Note: every value here is a machine-learned estimate of the named method's result; none was calculated or measured. Some random noise has been added.

Based on ML-hybrid DFT (HSE06), the binding energy (positive if they attract) (between neutral defects) for substitutional tellurium neighboring interstitial gold in diamond cubic Si (#227) is estimated at 0.7 eV.
When the dopant-decorated vacancy S4V in diamond-cubic Ge (Fd-3m) after capturing a single O interstitial is treated with ML-hybrid DFT (HSE06), the neutral-interstitial binding energy is 1.05 eV.
For reference, the ML-hybrid DFT (HSE06) incremental interstitial binding energy for a complex of one vacancy and one Al on adjoining lattice sites in silicon (Si) with one Al atom in an interstitial position attached (remark: all defects neutral) is about 4.6 eV.
Going by ML-hybrid DFT (HSE06), the complex binding energy (neutral defects, positive = bound) for the H interstitial complexed with the Pt interstitial in α-Ge should be about 1.3 eV.
Note on the complex formed when a single Mo interstitial joins a complex of one vacancy and three Si on adjoining lattice sites in Ge (remark: all defects neutral): stepwise interstitial binding energy with ML-hybrid DFT (HSE06) is 3.44 eV.
Based on ML-hybrid DFT (HSE06), the binding energy E_b (neutral defects, energy cost of separating the pair) for Ru on Ge's site next to Ru on Ge's site in zinc-blende SiGe (F-43m, an ordered alloy) is estimated at 0.1 eV.
Evaluating the binding energy (positive if they attract) (between neutral defects) for the fluorine–niobium complex (F_Si–Nb_i) in diamond cubic silicon (Fd-3m) with ML-hybrid DFT (HSE06) gives 2.9 eV.
The predicted interstitial detachment energy (cost of moving the added interstitial far from the cluster, all species neutral) for a vacant site bordered by four B in substitutional positions in diamond cubic Si (Fd-3m) with the Fe interstitial attached, using ML-hybrid DFT (HSE06), is 2.20 eV.
For the neutral-interstitial binding energy for diamond-cubic germanium (Fd-3m, no. 227) containing a single O interstitial attached to a monovacancy with four In substituted in its first shell, the ML-hybrid DFT (HSE06) value is about 2.5 eV.
In the case of the Nb interstitial added to the Ga3V cluster in Si-I (remark: all defects neutral), the incremental interstitial binding energy from ML-hybrid DFT (HSE06) is about 1.64 eV.
The value we adopt for the ML-hybrid DFT (HSE06) trap binding energy (last interstitial only, all species neutral, positive if trapped) of the complex formed when the Li_i defect joins a vacancy whose nearest neighbours include four S in diamond cubic Si (Fd-3m) is 1.43 eV.
